We used a machine-learned model to estimate what the named method would give for every value below; these are not calculations or measurements. Some random noise has been added.

For TiN(001) deposited over chlorine impurities at 6.7e14 cm⁻² on Ta2C(01-11) (anti-CdI2 type) (remark: this method has passed no lab check, and failed one on pairs that react), estimated r²SCAN+rVV10 gives the relaxed film-substrate work of separation as about 0.7 J/m².
Property: complex binding energy (neutral defects, positive means attraction); system: Al on C's site next to interstitial N in C (Fd-3m); estimated HSE06 hybrid DFT value: 2.47 eV.
The estimated HSE06 hybrid DFT number for the E_b for neutral defects (> 0 is attractive) of the C_i-C_i complex in zinc blende GaAs is 3.1 eV.
The estimated HSE06 hybrid DFT binding energy (positive if they attract) (between neutral defects) for the (Fe_i–Co_i) defect complex in zinc-blende Si0.5Ge0.5 (atomically ordered alloy) is 1.20 eV.
For reference, the estimated r2SCAN meta-GGA segregation energy (minimum dopant energy over interface sites minus its energy within the semiconductor) for the Cl_i defect at the SiGe(001) face beneath a layer of Ti0.8B0.2O1.63N0.18 (remark: an idealized interface; a learned potential made the glass) is -3.7 eV.
